Rough figures, taken from calculations and perturbed at random

AlAs (F-43m), gold migration by the interstitial mechanism, zinc-blende, charge +1
functional: approximate HSE06
energy barrier for diffusion (excluding formation) (in all three dimensions): 0.48 eV

WS2 (P63/mmc), migration of interstitial In, bulk 2H, charge +1
functional: approximate r2SCAN
remark: r2SCAN's barrier changed by -0.28 eV from the smaller supercell to the larger, so it may not be converged in the cell's size
migration barrier (within the (0 0 1) plane): 1.55 eV

AlN, diffusing C interstitials with charge -2, wurtzite
functional: approximate r2SCAN
remark: In r2SCAN a form with the displaced host atom further from the guest, or the host further rearranged, lies up to 0.1 eV below the lowest compact form
migration barrier (in all three dimensions): 1.75 eV

zinc-blende ZnS, Ru(i) in charge state +2
functional: approximate HSE06
remark: If the spin changes on the way, to 2 unpaired electrons, the barrier in r2SCAN in the smaller cell could be as low as 1.80 eV; If the spin changes on the way, to 4 unpaired electrons, the barrier in r2SCAN could be as low as 1.71 eV; If the spin changes on the way, to 4 unpaired electrons, the barrier in HSE06 could be as low as 1.87 eV
energy barrier for diffusion (excluding formation) (in all three dimensions): 2.76 eV

MgO (Fm-3m), P migration by the interstitial mechanism, rock-salt, charge +3
functional: approximate HSE06
rate-limiting migration barrier (in all three dimensions): 2.13 eV

ZnSe, 0 state of S on Se moving with a neighbouring V_Se, zinc-blende
functional: approximate r2SCAN
rate-limiting migration barrier (in all three dimensions): 2.17 eV

CdTe (F-43m), In in interstitial configuration carrying total charge +1, zinc-blende
functional: approximate HSE06
migration barrier (in all three dimensions): 1.41 eV

SiC, W(i)(0), 4H
functional: approximate HSE06
kinetic barrier to long-range diffusion (within the (0 0 1) plane): 3.03 eV

Ga2O3 (C2/m), F interstitial in the -1 charge state, β-phase
functional: approximate HSE06
migration barrier (along [0 1 0]): 1.04 eV

hafnon, HfSiO4, interstitially diffusing Sb [-1]
functional: approximate r2SCAN
rate-limiting migration barrier (along [0 0 1]): 0.3 eV

fluorite-type CoSi2, Re(Co) diffusing via V(Co)
functional: approximate r2SCAN
migration barrier (in all three dimensions): 2.68 eV

α-quartz SiO2, B(i), q = -1
functional: approximate r2SCAN
remark: The r2SCAN search in the smaller supercell gave a path whose top lies 0.4 eV above this path's highest saddle in that same cell
energy barrier for diffusion (excluding formation) (in all three dimensions): 2.54 eV